Machine-learning estimates, not calculations

{"formula": "Fm-3m Al(100) on Pm-3m Ti3AlC(111)", "xc": "surrogate r²SCAN+rVV10", "separation work [J/m^2]": 3.26}
{"formula": "Pnma ThSe2(100) on I4/mmm Ca4P2O(001)", "xc": "surrogate r²SCAN+rVV10", "separation work [J/m^2]": 0.47}
{"formula": "Pnnm Pd2B(010) on Cmcm Sr2Ta2O7(010)", "xc": "surrogate r²SCAN+rVV10", "remark": "this method failed a lab check: work of separation", "separation work [J/m^2]": 0.84}
{"formula": "Pm-3m HfIr3(100)/F-43m GaP(100) junction", "xc": "surrogate r²SCAN+rVV10", "remark": "this method failed a lab check: work of separation", "separation work [J/m^2]": 4.38}
{"formula": "P63/mmc Ti(10-11)/Pm-3m ScPt3(111) junction", "xc": "surrogate r²SCAN+rVV10", "separation work [J/m^2]": 4.88}
{"formula": "Ni(111) on PtSi(210)", "xc": "surrogate r²SCAN+rVV10", "remark": "this method has passed no lab check, and failed one on pairs that react", "ideal work of separation (W_sep) [J/m^2]": 3.04}
{"formula": "P42/mnm MoO2(001)/Pca21 ZrO2(100) junction", "xc": "surrogate r²SCAN+rVV10", "remark": "this method failed a lab check: work of separation", "separation work [J/m^2]": 3.11}
{"formula": "Fd-3m Bi2Ru2O7(100)/P21/m TiS3(001) junction", "xc": "surrogate r²SCAN+rVV10", "remark": "this method failed a lab check: work of separation", "separation work [J/m^2]": 0.64}
{"formula": "Fm-3m Al(100) on R-3m Ca2AsI(10-14)", "xc": "surrogate r²SCAN+rVV10", "remark": "this method failed a lab check: work of separation", "separation work [J/m^2]": 0.71}
{"formula": "Fm-3m LaH2(110)/P63/mmc Al5C3N(0001) junction", "xc": "surrogate r²SCAN+rVV10", "remark": "this method failed a lab check: work of separation", "separation work [J/m^2]": 1.04}
{"formula": "Fd-3m MgCu2(110) on Pn-3m Ag2O(100)", "xc": "surrogate r²SCAN+rVV10", "remark": "this method failed a lab check: work of separation", "separation work [J/m^2]": 3.34}
{"formula": "Pnma Ir2Si(001)/Pm-3m SrHg(100) junction", "xc": "surrogate r²SCAN+rVV10", "separation work [J/m^2]": 2.86}